{"formula": "Sr₆La₃ZrO₁₂", "sg": "P2", "xc": "ML-DFT-r2SCAN", "predicted energy band gap [eV]": 0.00}
{"formula": "P-3m1 SrMg2Sb2(0001) on P63mc InN(10-10)", "xc": "ML-r2SCAN+rVV10 with HSE06 band edges", "Ev(film) - Ev(substrate) [eV]": 1.08}
{"formula": "a-ZrAlN (atomic ratio Zr:Al:N = 51:13:36)", "xc": "ML-DFT-r2SCAN", "remark": "a learned potential made the glass", "per-atom formation energy [eV per atom]": -1.20}
{"formula": "amorphous P0.8Mg0.2O2.2 on InAs", "xc": "ML-r2SCAN with hybrid band edges", "remark": "a learned potential made the glass; this method failed a lab check", "conduction band offset (CBO, the insulator relative to the semiconductor) [eV]": 5.11}
{"formula": "ZrSeCl", "sg": "Pmmn", "xc": "ML-r2SCAN+rVV10, from the Fermi surface", "directionally averaged Drude plasma energy [eV]": 3.36}
{"formula": "Na₃Be₂ZnAs₃", "sg": "Cmcm", "xc": "ML-DFT-HSE06", "predicted energy band gap [eV]": 1.77}
{"formula": "La₃MgBi₅(101̄0) surface", "sg": "P6₃/mcm", "xc": "ML-r2SCAN+rVV10", "WF [eV]": 3.78}
{"formula": "IrO₂ (100) (P4₂/mnm) on top of LuTaO₄ (010) (P2/c)", "xc": "ML-r2SCAN+rVV10 with HSE06 band edges", "remark": "this method failed a lab check", "electron Schottky barrier [eV]": 2.79}